Estimates from a network trained on simulations for possibly hypothetical materials (not calculations)

When La2Ga8P (Amm2) is calculated with ML-r2SCAN, the bulk modulus K is 67 GPa.
We ran ML-r2SCAN on V3Pt on BAs(001) and found that its interfacial energy per unit area (γ_int) is 1.31 J/m^2.
We ran ML-r2SCAN with hybrid band edges on amorphous Si0.8Y0.2O1.9 on Si (remark: a learned potential made the glass; this method failed a lab check) and found that its conduction band offset Ec(Si0.8Y0.2O1.9) − Ec(Si) is 2.60 eV.
We ran ML-HSE06 on BaLaScZrO6 (Pmc21) and found that its clamped-ion dielectric permittivity ε(∞) is 4.26.
We ran ML-HSE06 on Sc2HfO5 (Cmc21) and found that its clamped-ion dielectric permittivity ε(∞) is 3.59.
When BaMgMnO4F (C2/c) is calculated with ML-r2SCAN+U, the average electron effective mass is 5.0 m₀.
We ran ML-r2SCANh on In6WO12 (R-3) and found that its low-frequency dielectric constant is 34.5.
We ran ML-r2SCAN on Y3Ge7Zn2 (R-3m) and found that its shear elastic modulus is 30.8 GPa.
We ran ML-r2SCAN on Mo3Pb on top of a-SiO2 (remark: a learned potential made the glass) and found that its unrelaxed W_sep is 0.17 J/m^2.
We ran an ML model of a learned potential on a-SiLaAlSrOx (Si:La:Al:Sr = 39:30:24:7) and found that its density (d) is 3.96 g/cm^3.
When an a-Mg0.7Hf0.3O1.3/1L MoS2 stack is calculated with ML-r2SCAN with hybrid band edges (remark: a learned potential made the glass; this method failed a lab check), the conduction band offset Ec(Mg0.7Hf0.3O1.3) − Ec(MoS2) is 3.05 eV.
We ran ML-HSE06 + SOC on the AlP0.875As0.125–GaAs heterointerface on a (110) MgS substrate (remark: this method failed a lab check) and found that its valence band offset Ev(AlAs0.125P0.875) − Ev(GaAs) is -0.92 eV.
When SnAu2(112) (I4/mmm) is calculated with ML-r2SCAN, the work function φ is 4.53 eV.
When a dilute Ga solute in fcc Pd is calculated with ML-r2SCAN, the solution energy referenced to the solute's elemental chemical potential is -2.02 eV.
We ran ML-HSE06 with spin-orbit coupling where it matters, averaged at 300 K, over all directions on TiOS (P4/nmm) and found that its ⟨mh*⟩ (HSE06) is 0.39 m₀.
We ran ML-HSE06 on ZnC4N2H14Cl4 (P21/c) and found that its estimated energy gap is 5.55 eV.